YBSe3 (space group No. 14) (300 K) was studied in ML-r2SCAN, where its lattice thermal conductivity in 100 nm grains equals 1.2 W/(m K).

Mg2CoCr3O8 (space group R-3m) (at 300 K) was studied in ML-r2SCAN, where its lattice thermal conductivity in 100 nm grains equals 20 W/(m K).

Within ML-r2SCAN, NiNaF3 (space group No. 221) (300 K) is found to have a lattice thermal conductivity in 100 nm grains of 2.8 W/(m K).

Mg3MnSe4 (space group I-42m) (at 300 K) was studied in ML-r2SCAN, where its lattice thermal conductivity in 100 nm grains equals 7 W/(m K).

Within ML-r2SCAN+rVV10, Sr2BrClF2 (space group No. 99) (300 K) is found to have a lattice thermal conductivity in 100 nm grains of 2.5 W/(m K).

AgCaSrF5 (space group No. 63) (300 K) was studied in ML-r2SCAN+rVV10, where its lattice thermal conductivity in 100 nm grains equals 1.7 W/(m K).

Cu2Ca7O9 (space group P-1) (at 300 K) was studied in ML-r2SCAN, where its lattice thermal conductivity in 100 nm grains equals 4.0 W/(m K).

Within ML-r2SCAN, SnGa2ZnN4 (space group No. 121) (300 K) is found to have a lattice thermal conductivity in 100 nm grains of 24 W/(m K).

La2Pd2O7 (space group Fd-3m) (at 300 K) was studied in ML-r2SCAN, where its lattice thermal conductivity in 100 nm grains equals 5 W/(m K).

Within ML-r2SCAN+U, AlCrO3 (space group No. 2) (300 K) is found to have a lattice thermal conductivity in 100 nm grains of 17 W/(m K).

Within ML-r2SCAN+rVV10, Ag6AlLi3Fr6As6 (space group No. 43) (300 K) is found to have a lattice thermal conductivity in 100 nm grains of 0.40 W/(m K).

Within ML-r2SCAN+U, BaMnTeO6 (space group P6322) (at 300 K) is found to have a lattice thermal conductivity in 100 nm grains of 6 W/(m K).

Within ML-r2SCAN, Sn2N2S (space group No. 164) (300 K) is found to have a lattice thermal conductivity in 100 nm grains of 11 W/(m K).

Zn7Cu2O9 (space group No. 2) (300 K) was studied in ML-r2SCAN, where its lattice thermal conductivity in 100 nm grains equals 5 W/(m K).

Be3O4 (space group Pbcm) (at 300 K) was studied in ML-r2SCAN+U, where its lattice thermal conductivity in 100 nm grains equals 26 W/(m K).

Al3K4Si3O12Cl sodalite (300 K) was studied in ML-r2SCAN, where its lattice thermal conductivity in 100 nm grains equals 1.8 W/(m K).

Within ML-r2SCAN+rVV10, CeTbCl2O2 (space group No. 166) (300 K) is found to have a lattice thermal conductivity in 100 nm grains of 4.1 W/(m K).

Ca2ZnF6 (space group No. 136) (300 K) was studied in ML-r2SCAN+U, where its lattice thermal conductivity in 100 nm grains equals 3.1 W/(m K).

Within ML-r2SCAN, bixbyite Ho2O3 (300 K) is found to have a lattice thermal conductivity in 100 nm grains of 6 W/(m K).

Within ML-r2SCAN, Zr2Ca7BaP3H15 (space group No. 2) (300 K) is found to have a lattice thermal conductivity in 100 nm grains of 2.1 W/(m K).

Mn2SrP2 (space group No. 164) (300 K) was studied in ML-r2SCAN, where its lattice thermal conductivity in 100 nm grains equals 6 W/(m K).

PbOS (space group P4/nmm) (at 300 K) was studied in ML-r2SCAN, where its lattice thermal conductivity in 100 nm grains equals 2.0 W/(m K).

Within ML-r2SCAN, BeCdO2 (space group No. 122) (300 K) is found to have a lattice thermal conductivity in 100 nm grains of 5 W/(m K).

Na3Se4 (space group No. 1) (300 K) was studied in ML-r2SCAN+rVV10, where its lattice thermal conductivity in 100 nm grains equals 0.6 W/(m K).